ML-r2SCAN predicts that ZnAl₂Ge₂ in C2/m, monoclinic has a predicted energy band gap of 0.0 eV.
ML-r2SCAN with hybrid band edges gives amorphous Tm0.8Nd0.2N1 on 4H-SiC (remark: a learned potential made the glass; this method failed a lab check; 4f levels left out) a ΔEc (Tm₀.₈Nd₀.₂N₁ minus 4H-SiC) of -0.7 eV.
ML-HSE06 gives Zn3Ga2Se6 in P3m1 a predicted energy band gap of 0.5 eV.
ML-r2SCAN gives OsAl deposited on a-HfO₂ (remark: a learned potential made the glass; this method failed a lab check) an EWF of 3.8 eV.